Machine-learning estimates for materials that may not exist (not calculations):

formula, space group, functional, luminous transmittance T_lum for a 10 nm thin film [%]
Ba₂MnAl₅Ni₅Pd₅, F4̄3m, ML-r²SCAN, 30.4
Ba₂CoSi₃PPt₆, Cm, ML-r²SCAN, 30.9
ScZr₂Al₆, P6/mmm, ML-r²SCAN, 23.8
Na2LiGd3Ge3, Pbcn, ML-r²SCAN, 26.9
Zr₂Ni₄Ag₃BiPd₈, Cmmm, ML-r²SCAN, 18.5
Ni₂RhGe, P4/mmm, ML-r²SCAN, 13.8
LuRuSi₂, Pnma, ML-r²SCAN, 26.1
Cu₂PdMg, Pmmn, ML-r²SCAN, 37.4
Zr5Ir4Zn, P4/mmm, ML-r²SCAN, 31.9
La2Pd3Cd, Pmc21, ML-r²SCAN, 31.8
Sr₄CuSb₂, R3̄m, ML-r2SCAN+rVV10, 45.1
MgPdHoZn, F4̄3m, ML-r²SCAN, 58.7
AuIn₂Sn, P4/mmm, ML-r²SCAN, 14.0
ZrSb₂P, Pm, ML-r2SCAN+rVV10, 17.0
Hf₂GaGe₂, C2/m, ML-r²SCAN, 20.3
Sr₂Pd₆LiP, R3̄m, ML-r²SCAN, 29.8
Mg₃Cd₃Ge, R3̄m, ML-r²SCAN, 14.6
Pd₂Pt₆Te, C2/m, ML-r²SCAN, 18.9
MoNi₃Pt₂, C2/m, ML-r²SCAN, 10.4
Hf₄Zn, Fmmm, ML-r²SCAN, 23.6
Th₂Mn₆GeMo₅, Cmmm, ML-r²SCAN, 16.7
Co₂CuAuSe₈, I4̄2m, ML-r²SCAN, 31.3
ScWN₂, Fd3̄m, ML-r²SCAN, 31.1
Sr3Pt4Ga4, I-43m, ML-r²SCAN, 42.4
Cu₄Cr₅Ga, P4/mmm, ML-r²SCAN, 23.4
Mg₃Rh₂Ti₉, Immm, ML-r²SCAN, 22.2
Ba3Tl, Fm-3m, ML-r²SCAN, 40.7
Ca₂YTiP₄, P2/m, ML-r²SCAN, 44.3
Sc₄ZnCu₅TeP₄, P1̄, ML-r²SCAN, 27.6
Sc₅GeSb₃TeS₃, P3m1, ML-r2SCAN+rVV10, 32.3
Sr2Zr8Zn3In5Re, R3m, ML-r²SCAN, 22.6
MgNiPd₄Ge₂, P4/mmm, ML-r²SCAN, 30.8